Estimated by a model fitted to DFT

When LaZn (110)/cubic HfO₂ (110) is calculated with ML-estimated r2SCAN+rVV10 (remark: this method failed a lab check: work of separation), the work of separation is 2.7 J/m².
When Sn (110)/Te₂SO₇ (110) is calculated with ML-estimated r2SCAN+rVV10 (remark: this method failed a lab check: work of separation), the work of separation is 0.61 J/m².
We ran ML-estimated r2SCAN+rVV10 on I41md TaAs(103) on Fm-3m Cu(110) and found that its work of separation is 2.31 J/m².
When ZnAl₂Te₄ (100)/InP (100) is calculated with ML-estimated r2SCAN+rVV10, the work of separation is 1.31 J/m².
We ran ML-estimated r2SCAN+rVV10 on Bi (0001)/IrO₂ (100) and found that its work of separation is 0.95 J/m².
We ran ML-estimated r2SCAN+rVV10 on Ta (100)/ZrPtGe (001) and found that its work of separation is 4.25 J/m².
When Nb₃Pt (110)/tetragonal GeO₂ (100) is calculated with ML-estimated r2SCAN+rVV10 (remark: this method failed a lab check: work of separation), the work of separation is 4.31 J/m².
When Si (111)/Ag₂BaGeS₄ (100) is calculated with ML-estimated r2SCAN+rVV10, the work of separation is 1.52 J/m².
We ran ML-estimated r2SCAN+rVV10 on P63/mmc Ti2AlN(0001) on Fm-3m Ag(110) and found that its work of separation is 3.09 J/m².
When Ga (001)/SrAgP (0001) is calculated with ML-estimated r2SCAN+rVV10 (remark: this method failed a lab check: work of separation), the work of separation is 1.29 J/m².
We ran ML-estimated r2SCAN+rVV10 on YGe₃ (010)/NbIr (101) and found that its work of separation is 3.76 J/m².
We ran ML-estimated r2SCAN+rVV10 on Im-3m V(110) on I-42d AgGaSe2(103) (remark: this method failed a lab check: work of separation) and found that its work of separation is 2.88 J/m².
We ran ML-estimated r2SCAN+rVV10 on Pd₇Se₂ (101̄)/Sr₂TiO₄ (001) (remark: this method failed a lab check: work of separation) and found that its work of separation is 1.12 J/m².
We ran ML-estimated r2SCAN+rVV10 on P63/mmc Nb2AlC(0001) on Pm-3m NbIr3(110) and found that its work of separation is 6.29 J/m².
We ran ML-estimated r2SCAN+rVV10 on TaTe₄ (100)/CaAgAs (101̄0) (remark: this method failed a lab check: work of separation) and found that its work of separation is 0.88 J/m².
When CuAl₂ (110)/BAs (110) is calculated with ML-estimated r2SCAN+rVV10 (remark: this method failed a lab check: work of separation), the work of separation is 1.53 J/m².